Estimated by a model fitted to DFT

Compound & Space group & System & Theory & Remark & Result \\
\hline
HfSiO4 & I41/amd & vacancy-mediated Se_O (V_O partner) with charge +2, zircon-type & ML-predicted r2SCAN & - & hopping barrier for long-range diffusion 3.1 eV \\
molybdenite (MoS2) & P63/mmc & Ge on Mo's site next to Mg on Mo's site & surrogate HSE06 & shallow levels aren't counted & ε(0/-1) above the valence band maximum 0.21 eV \\
α-quartz SiO2 & - & As replacing a Si atom next to a K interstitial & surrogate HSE06 & shallow levels aren't counted & location of ε(+1/0) above the valence band edge 3.02 eV \\
hexagonal GeO2 & - & As_Ge-Ca_Ge pair & ML-estimated HSE06 & - & binding energy (positive if they attract) (Fermi level at mid-gap) 1.88 eV \\
α-alumina & - & complex of substitutional Zn on the Al site and vanadium at an interstitial site & ML-HSE06 & shallow levels aren't counted & trap level Et − Ev (0/1-) 6.64 eV \\
wurtzite AlN & P63mc & one Y atom in place of a host Al atom directly beside the Co interstitial & ML-estimated HSE06 & - & binding energy in the neutral charge state 0.47 eV \\
monoclinic ZrO2 & P21/c & complex of B replacing a Zr atom and a H atom at an interstitial site & estimated HSE06 & - & reaction energy gain for B_Zr(-1) + H_i(-1) → B_Zr–H_i(-2) 1.07 eV \\
monoclinic HfO2 & - & Ag_Hf substitution next to Nb at a Hf site & surrogate HSE06 & - & binding energy (positive if they attract) (Fermi level at the host's own trapped hole's level) -0.19 eV \\
wurtzite GaN & - & P_Ga bound to a nearest-neighbour Ga vacancy in the -1 charge state & estimated HSE06 & - & migration energy 3.74 eV \\
c-In2O3 & - & Ag occupying one In site next to one Li atom in an interstitial position & surrogate HSE06 & shallow levels aren't counted & +2/+1 level relative to the VBM 0.14 eV \\
silicon & - & In_Si-Ti_Si complex & ML-predicted HSE06 & - & binding energy associated with In_Si(0) + Ti_Si(0) → In_Si–Ti_Si(0) 0.4 eV \\
wurtzite ZnO & P63mc & Cu on Zn's site next to interstitial Na & ML-HSE06 & - & binding energy associated with Cu_Zn(0) + Na_i(+1) + e⁻ → Cu_Zn–Na_i(0) 0.85 eV \\
ZrSiO4 & I41/amd & In migration by the interstitial mechanism, zircon-type, charge +3 & ML-predicted HSE06 & - & migration barrier 0.46 eV \\
zinc-blende ZnS & F-43m & Na-on-Zn substitution and Zr occupying one Zn site side by side & estimated HSE06 & shallow levels aren't counted & ε(+1/0) above the valence band maximum 2.69 eV \\
Ge & Fd-3m & vacancy-mediated H diffusion, diamond-cubic, on Ge's site, paired with a vacancy of Ge, charge -2 & ML-r2SCAN & - & long-range migration barrier 1.54 eV \\
cubic BN & - & Br on interstitial sites carrying total charge -1 & ML-HSE06 & - & migration enthalpy 1.71 eV \\
SiC & - & interstitial Ni with charge +1, 4H & estimated HSE06 & - & long-range migration barrier 1.67 eV \\
cubic GaAs & - & one Ti atom in place of a host Ga atom directly beside one O atom in place of a host As atom & ML-predicted HSE06 & shallow levels aren't counted & energy of the +1/0 transition above the valence band top 0.63 eV \\
cubic InP & F-43m & single Mn atom replacing In and Al substituting for In on neighbouring sites & ML-predicted HSE06 & - & energy lowering upon pairing, Al_In(0) + Mn_In(+1) → Al_In–Mn_In(+1) 0.02 eV \\
beta-Ga2O3 & C2/m & substitutional nitrogen on the oxygen sublattice paired with interstitial potassium & ML-estimated HSE06 & shallow levels aren't counted & (+1/0) level measured from the valence band maximum 1.93 eV \\
WSe2 & - & Nb(i)(0), bulk 2H & ML-r2SCAN & - & diffusion barrier 1.67 eV \\
rhombohedral LaAlO3 & - & Fe on Al's site next to Y on La's site & estimated HSE06 & - & binding energy of the neutral pair 0.07 eV \\
hexagonal La2O3 & P-3m1 & one Ga atom in place of a host La atom next to the I-on-O substitution & estimated HSE06 & shallow levels aren't counted & position of the +1/-1 level above the VBM 4.28 eV \\
zinc-blende SiGe & F-43m & vacancy on the Ge site beside O in place of one Ge atom, an ordered alloy & ML-predicted HSE06 & - & pair binding energy at total charge -1 1.7 eV \\